Predictions of a model fitted to DFT for known or invented materials (not first-principles results).

lithium silver sulfide (Li₃AgS₂) (space group R3̄c) by ML-r2SCAN+rVV10 shifted to the HSE06 gap => static electronic birefringence 0.12
H₉IrC₁₀N₄O₅ (space group C2/m) by ML-r2SCAN+rVV10 shifted to the HSE06 gap => static electronic birefringence 0.4
Ag₂HfAs₂O₆ (space group C2/m) by ML-r2SCAN shifted to the HSE06 gap => static electronic birefringence 0.13
lithium strontium iridium bromide (LiSrIrBr₆) (space group P312) by ML-r2SCAN shifted to the HSE06 gap => static electronic birefringence 0.018